| formula | space group | theory | nc(589 nm) |
|---|---|---|---|
| Al2Ni2Se5 | P-3m1 | ML-r²SCAN+rVV10 shifted to the HSE06 gap | 3.2 |
| Zr(Sb2S6)2 | I41/a | ML-r²SCAN shifted to the HSE06 gap | 3.4 |
| F8NiSrZn2 | Cmmm | ML-r²SCAN+U shifted to the HSE06 gap | 1.5 |
| Rb4TiSe4 | P42/nmc | ML-r²SCAN+rVV10 shifted to the HSE06 gap | 2.1 |
| Fr2NaTc2AgF12 | Cm | ML-r²SCAN shifted to the HSE06 gap | 1.6 |
| KMg4O14P3Sn | Pbcm | ML-r²SCAN shifted to the HSE06 gap | 1.6 |
| Ge2OSe2Sn | Cm | ML-r²SCAN+rVV10 shifted to the HSE06 gap | 3.5 |
| C2InLiN4 | Pbcn | ML-r²SCAN shifted to the HSE06 gap | 2.1 |
| Ba5Dy8Zn4O21 | I4/m | ML-r²SCAN shifted to the HSE06 gap | 2.0 |
| HgS4SiSm | Ama2 | ML-r²SCAN+rVV10 shifted to the HSE06 gap | 2.7 |
| FeH2O4Si | Pmn2_1 | ML-r²SCAN+U shifted to the HSE06 gap | 1.7 |
| Ba2Sr3LuAgTe7 | R-3m | ML-r²SCAN shifted to the HSE06 gap + SOC | 2.8 |
| Br6H8N2Re | P4/mnc | ML-r²SCAN+rVV10 shifted to the HSE06 gap | 2.2 |
| BiGaS5Sn2 | Cmc2_1 | ML-r²SCAN+rVV10 shifted to the HSE06 gap | 3.8 |
| As2Hf2NbO15SnTe | P4_2nm | ML-r²SCAN shifted to the HSE06 gap | 2.2 |
| BeNiO2 | I-42d | ML-r²SCAN shifted to the HSE06 gap | 2.0 |